ML estimates for known or invented materials (not first-principles results):

compound  space group  method  estimated gap slope with log volume [eV]
cubic yttrium tungstate (Y2W3O12)  P2_13  ML-r2SCAN+rVV10  -1.7
triclinic KRbAs2Se4  P-1  ML-r2SCAN+rVV10  1.1
monoclinic boron selenide (B2Se3)  Cc  ML-r2SCAN+rVV10  1.6
tetragonal Be2AuF8  I4_1/a  ML-r2SCAN meta-GGA  0.0
Cs2MoO4  Pnma  ML-r2SCAN meta-GGA  -0.4
K3TaTe4  P-43m  ML-r2SCAN+rVV10  1.3
trigonal BaVSbO6  P-31c  ML-r2SCAN meta-GGA  -0.5
monoclinic ZnSc5GaAl4O16  C2/m  ML-r2SCAN meta-GGA  -1.3
C10H12O14La2  P-1  ML-r2SCAN+rVV10  0.3
triclinic CuSi3P2  P1  ML-r2SCAN meta-GGA  0.5
cubic Sr2AlAsO6  Fm-3m  ML-r2SCAN meta-GGA  -10.7